Neural-network predictions for possibly hypothetical materials.

Task: estimate the ML-r2SCAN+U result for the CsK2BO3(0 0 1) surface (Pmmn) (from the bulk band edges).
Answer: valence band maximum below the vacuum level 2.27 eV

Task: estimate the ML-HSE result for the BaSr2S3O9(1 1 -1) surface (C2/c) (from the bulk band edges).
Answer: valence band maximum below the vacuum level 6.52 eV

Q: What does ML-HSE give for the Sm2AlCrO6(0 0 1) surface (P1) (from the bulk band edges) (remark: 4f levels left out)?
A: The valence band maximum below the vacuum level is 5.83 eV.

Task: estimate the ML-r2SCAN+rVV10 result for the S2O5(0 0 1) surface (P21/c) (from the bulk band edges).
Answer: valence band maximum below the vacuum level 8.60 eV

Q: What does ML-r²SCAN give for the Mg3B6C8(5 1 0) surface (C2221) (from the bulk band edges)?
A: The valence band maximum below the vacuum level is 4.59 eV.

Q: What does ML-r2SCAN+U give for the Mn2IrSbO6(0 1 0) surface (P21/c) (from the bulk band edges)?
A: The valence band maximum below the vacuum level is 5.15 eV.

Q: What does ML-HSE give for the Sr2Fe3O3S2(1 0 0) surface (Pbam) (from the bulk band edges)?
A: The valence band maximum below the vacuum level is 4.50 eV.

Task: estimate the ML-HSE result for the Rb2PtCl6(1 1 1) surface (Fm-3m) (from the bulk band edges).
Answer: valence band maximum below the vacuum level 7.50 eV

Q: What does ML-HSE give for the (11-20) surface of Sr4PtO6 (R-3c) (from the bulk band edges)?
A: The valence band maximum below the vacuum level is 4.12 eV.

Q: What does ML-HSE give for the (11-20) surface of CaZn2F6 (P-31m) (from the bulk band edges)?
A: The valence band maximum below the vacuum level is 9.85 eV.

Q: What does ML-r²SCAN give for the CaGa2S4(0 2 3) surface (Cccm) (from the bulk band edges)?
A: The valence band maximum below the vacuum level is 6.57 eV.

Q: What does ML-r²SCAN give for the (100) surface of SrMn(PO4)2 (C2/m) (from the bulk band edges)?
A: The valence band maximum below the vacuum level is 8.94 eV.

Q: What does ML-HSE give for the MgFe2S4(1 0 0) surface (Cmcm) (from the bulk band edges)?
A: The valence band maximum below the vacuum level is 6.71 eV.

Task: estimate the ML-HSE result for the RbLiAl8V2O18(10-12) surface (P-3m1) (from the bulk band edges).
Answer: valence band maximum below the vacuum level 8.15 eV

Task: estimate the ML-r2SCAN+rVV10 result for the La2GeTe4(0 1 0) surface (Cc) (from the bulk band edges).
Answer: valence band maximum below the vacuum level 4.91 eV

Task: estimate the ML-r²SCAN result for the PbIn2S4(1 1 -3) surface (C2/m) (from the bulk band edges).
Answer: valence band maximum below the vacuum level 5.63 eV

Task: estimate the ML-HSE result for the (31-1) surface of C13H18N2O4 (Cc) (from the bulk band edges).
Answer: valence band maximum below the vacuum level 6.25 eV

Q: What does ML-r2SCAN+rVV10 give for the Ca3NbN3(1 0 0) surface (Cmcm) (from the bulk band edges)?
A: The valence band maximum below the vacuum level is 2.31 eV.

Task: estimate the ML-r²SCAN result for the Nd6Be2Ge5Se6N10(1 2 1) surface (Imm2) (from the bulk band edges) (remark: 4f levels left out).
Answer: valence band maximum below the vacuum level 5.23 eV

Task: estimate the ML-HSE result for the (10-11) surface of CaZnTeS (R3m) (from the bulk band edges).
Answer: valence band maximum below the vacuum level 5.36 eV

Q: What does ML-HSE give for the Sc2IrO6(1 1 0) surface (P42/mnm) (from the bulk band edges)?
A: The valence band maximum below the vacuum level is 7.79 eV.

Q: What does ML-HSE give for the Sr2ZnO3(0 1 0) surface (Imm2) (from the bulk band edges)?
A: The valence band maximum below the vacuum level is 4.06 eV.

Q: What does ML-r²SCAN give for the SrHf(AsO4)2(0 0 1) surface (C2/m) (from the bulk band edges)?
A: The valence band maximum below the vacuum level is 5.38 eV.

Q: What does ML-HSE give for the Sc3O5(20-21) surface (P-6m2) (from the bulk band edges)?
A: The valence band maximum below the vacuum level is 6.50 eV.